Surrogate-model predictions

Hf₃AlN (021) (Cmcm) with a Zr₉S₂ (101) (I4₁/amd) overlayer was studied in ML-r2SCAN+rVV10, where its work of separation equals 3.43 J/m². Within ML-r2SCAN+rVV10, Hf₃AlN (021) (Cmcm) with a Mo₃Al₂C (100) (P4₁32) overlayer is found to have a work of separation of 4.53 J/m². Pb₃O₄ (100) (Pbam) with a Co₂MnSi (111) (Fm-3m) overlayer was studied in ML-r2SCAN+rVV10 (remark: this method failed a lab check: work of separation), where its work of separation equals 2.5 J/m². Zn₃Mo₂O₉ (001) (P2₁/m) with an Y₃TaO₇ (100) (C222₁) overlayer was studied in ML-r2SCAN+rVV10, where its work of separation equals 1.1 J/m². Within ML-r2SCAN+rVV10, C (0001) (P6₃/mmc) with an Os (0001) (P6₃/mmc) overlayer is found to have a work of separation of 0.65 J/m². I41/amd WB(001) on Fm-3m Rb2Se(111) was studied in ML-r2SCAN+rVV10 (remark: this method failed a lab check: work of separation), where its work of separation equals 0.46 J/m². Within ML-r2SCAN+rVV10, graphite-structured C (0001) covered by Ag (001) (remark: this method failed its lab check) is found to have a work of separation of 0.45 J/m². CoSn₂ (101) (I4/mcm) with a Na (110) (Im-3m) overlayer was studied in ML-r2SCAN+rVV10, where its work of separation equals 1.03 J/m². Fm-3m Cs2SnCl6(100) on Fm-3m SnTe(100) was studied in ML-r2SCAN+rVV10, where its work of separation equals 0.17 J/m². Within ML-r2SCAN+rVV10, CoSi₂ (111) (Fm-3m) with a HfH₂ (112) (I4/mmm) overlayer is found to have a work of separation of 2.85 J/m². Al-ended Ti₂AlN (0001) covered by Sr (001) was studied in ML-r2SCAN+rVV10 (remark: this method has passed no lab check, and failed one on pairs that react), where its work of separation equals 1.29 J/m². MgGeP₂ (001) (I-42d) with a PbClF (001) (P4/nmm) overlayer was studied in ML-r2SCAN+rVV10, where its work of separation equals 0.57 J/m². Within ML-r2SCAN+rVV10, Nb₃Sn (110) (Pm-3n) with a Cu (110) (Fm-3m) overlayer is found to have a work of separation of 4 J/m². Within ML-r2SCAN+rVV10, Fm-3m Au(100) on Cmcm CaAg(001) is found to have a work of separation of 2.59 J/m². Within ML-r2SCAN+rVV10, P213 RhSi(111) on P63/mmc MoSe2(0001) (remark: this method failed a lab check: work of separation) is found to have a work of separation of 1.17 J/m². Ba₂ZnBi₂ (011) (Ibam) with a ScSi (010) (Cmcm) overlayer was studied in ML-r2SCAN+rVV10 (remark: this method failed a lab check: work of separation), where its work of separation equals 1.03 J/m².